## Rh4CuPt4 (No. 139)
ML-DFT-r2SCAN results
transport spin polarization: 6 %

## MgMn3Zn3CuSi2Ni2 (No. 123)
ML-DFT-r2SCAN results
small-sphere absorption in water over the 700–1350 nm range: 5.16 μm²/μm³

## Cu3NiI8 (No. 12)
ML-r2SCAN+U+rVV10 results
separation of the two highest valence bands in the VBM spin channel: 0.024 eV

## SrLaY2S4 (No. 10)
ML-DFT-r2SCAN results
wavelength at the reflectance minimum: 431 nm

## AcTaS4 (I41/amd)
ML-r2SCAN+rVV10 results
bandgap calculated with spin–orbit coupling (SOC): 2.27 eV

## FeSnGe (No. 216)
ML-DFT-r2SCAN results
interband contribution to ε2 at 0.75 eV: 44.1

## MnTl2 (No. 191)
ML-DFT-r2SCAN results
elastic tensor component C44: 15.2 GPa

## Fm-3m Cu(110) on P63/mmc InAlO3(10-12)
ML-r2SCAN+rVV10 with HSE06 band edges results
remark: this method failed a lab check
EF − Ev at the interface: 3.31 eV

## RbHg2 (No. 191)
ML-DFT-r2SCAN results
Debye sound velocity vD: 1.090 km/s

## KTaCl6 (No. 166)
ML-DFT-HSE06 results
estimated minimum vertical gap between the valence and conduction bands: 3.76 eV

## Cs5Sn4I (C2)
ML-r2SCAN shifted to the HSE06 gap results
refractive index at 589 nm: 3.31

## Ni6Ge5 (C2/m)
ML-DFT-r2SCAN results
smallest principal plasma frequency: 2.56 eV

## Ba5Ti2Fe3Te10O35 (P21/c)
ML-DFT-r2SCAN results
conduction-band density-of-states effective mass: 10.9 m0

## Na2Zn17CoSi2Te (P4mm)
ML-DFT-r2SCAN results
lateral contraction ratio ν: 0.304

## CaMoON2 (P1)
ML-DFT-r2SCAN results
universal elastic anisotropy (AU): 0.78

## Fm-3m TaC(100) on I41/amd Mo2N(001)
ML-r2SCAN+rVV10 results
work function difference (film minus the substrate): -0.05 eV

## Hf3Cr2Mn (No. 65)
ML-DFT-r2SCAN results
reflectivity for light of wavelength 450 nm: 47.4 %

## ScCu3Sb2Pd10 (Pma2)
ML-DFT-r2SCAN results
atomic volume: 15.3 Å3/atom

## Sr3Y2Pd6Rh9 (No. 162)
ML-DFT-r2SCAN results
localized surface plasmon resonance quality factor −ε1/ε2 at 633 nm: 0.42

## Mg2TaN3 (No. 63)
ML-DFT-HSE06 results
estimated minimum vertical gap between the valence and conduction bands: 2.28 eV

## Re3S4Si (No. 14)
ML-DFT-r2SCAN results
elastic tensor component C44: 41.4 GPa

## Mg3SnBr8 (No. 166)
ML-r2SCAN+rVV10 shifted to the HSE06 gap results
direct-transition absorption onset at α = 10 × 10⁴ cm⁻¹: 4.32 eV

## CaTaZn2 (No. 123)
ML-DFT-r2SCAN results
lowest plasmon excitation energy: 13.4 eV

## HgMo(PO4)2 (C2/m), at 300 K
ML-DFT-r2SCAN results
median phonon lifetime (heat-carrying modes): 1.64 ps